crystal	theory	remark	predicted Tauc gap [eV]
melt-quenched amorphous Sn32Ge41Te27 (at.%)	ML-r2SCAN with HSE06's shift	a learned potential made the glass; this method failed a lab check	0.3
melt-quenched amorphous (TiO2)0.815(HfO2)0.127(La2O3)0.058	ML-r2SCAN with HSE06's shift	a learned potential made the glass; this method failed a lab check	4.1
melt-quenched amorphous Hf0.56Al0.44O0.712N0.712	ML-r2SCAN with HSE06's shift	a learned potential made the glass; this method failed a lab check	3.6
melt-quenched amorphous Zr0.74W0.26O1.037N0.815	ML-r2SCAN with HSE06's shift	a learned potential made the glass; this method failed a lab check	3.0
melt-quenched amorphous (TiO2)0.734(Al2O3)0.266	ML-r2SCAN with HSE06's shift	a learned potential made the glass; this method failed a lab check	4.1
melt-quenched amorphous (SiO2)0.802(Y2O3)0.12(La2O3)0.078	ML-r2SCAN with HSE06's shift	a learned potential made the glass; this method failed a lab check	6.5
melt-quenched amorphous In36Si17As47 (at.%)	ML-r2SCAN with HSE06's shift	a learned potential made the glass; this method failed a lab check	0.9
amorphous Nb42Ti26W23Si9 oxide	ML-r2SCAN with HSE06's shift	a learned potential made the glass; this method failed a lab check	4.1
melt-quenched amorphous Zn10Te32S58 (at.%)	ML-r2SCAN with HSE06's shift	a learned potential made the glass; this method failed a lab check	0.9
melt-quenched amorphous Hf0.53Mg0.47O1.02N0.34	ML-r2SCAN with HSE06's shift	a learned potential made the glass; this method failed a lab check	4.0
melt-quenched amorphous Fe56Ge22As16Te6 (at.%)	ML-r2SCAN with HSE06's shift	a learned potential made the glass; this method failed a lab check	2.3
melt-quenched amorphous Si0.87B0.13O0.321N1.076	ML-r2SCAN with HSE06's shift	a learned potential made the glass; this method failed a lab check	4.6
melt-quenched amorphous Si56Te44 (at.%)	ML-r2SCAN with HSE06's shift	a learned potential made the glass; this method failed a lab check	1.1
melt-quenched amorphous Al0.93Si0.07O1.023N0.341	ML-r2SCAN with HSE06's shift	a learned potential made the glass; this method failed a lab check	4.8
amorphous Ti56Mg44 oxide	ML-r2SCAN with HSE06's shift	a learned potential made the glass; this method failed a lab check	4.3
amorphous Sb33As24Te43	ML-r2SCAN with HSE06's shift	a learned potential made the glass; this method failed a lab check	0.6
amorphous Fe32Sb6Se43Te19	ML-r2SCAN with HSE06's shift	a learned potential made the glass; this method failed a lab check	1.3
amorphous Si83Al17 oxynitride with 65% N	ML-r2SCAN with HSE06's shift	a learned potential made the glass; this method failed a lab check	5.0
melt-quenched amorphous (Ta2O5)0.291(SiO2)0.507(Al2O3)0.201	ML-r2SCAN with HSE06's shift	a learned potential made the glass; this method failed a lab check	5.0
melt-quenched amorphous Ge32As36Se10S22 (at.%)	ML-r2SCAN with HSE06's shift	a learned potential made the glass; this method failed a lab check	1.0
amorphous Hf36La31Ti19Y14 oxide	ML-r2SCAN with HSE06's shift	a learned potential made the glass; this method failed a lab check	4.6
amorphous Sn68Ga21W11 oxide	ML-r2SCAN with HSE06's shift	a learned potential made the glass; this method failed a lab check	3.0
amorphous Co52Zn25Hf23 oxide	ML-r2SCAN with HSE06's shift	a learned potential made the glass; this method failed a lab check	3.9
melt-quenched amorphous Ge2Sb43Se55 (at.%)	ML-r2SCAN with HSE06's shift	a learned potential made the glass; this method failed a lab check	1.1
melt-quenched amorphous (WO3)0.577(Ta2O5)0.181(Nb2O5)0.161(PbO)0.081	ML-r2SCAN with HSE06's shift	a learned potential made the glass; this method failed a lab check	4.1
amorphous Si80Ni20 oxide	ML-r2SCAN with HSE06's shift	a learned potential made the glass; this method failed a lab check	5.5
amorphous Co28Se72	ML-r2SCAN with HSE06's shift	a learned potential made the glass; this method failed a lab check	1.6
amorphous Ge50Si14Te36	ML-r2SCAN with HSE06's shift	a learned potential made the glass; this method failed a lab check	0.5
melt-quenched amorphous Ge30Sb45Se25 (at.%)	ML-r2SCAN with HSE06's shift	a learned potential made the glass; this method failed a lab check	0.3
amorphous Ta71Bi18Al7Si4 oxide	ML-r2SCAN with HSE06's shift	a learned potential made the glass; this method failed a lab check	4.5
amorphous Al78Zr22 oxynitride with 24% N	ML-r2SCAN with HSE06's shift	a learned potential made the glass; this method failed a lab check	4.2
melt-quenched amorphous (TeO2)0.64(ZnO)0.36	ML-r2SCAN with HSE06's shift	a learned potential made the glass; this method failed a lab check	3.7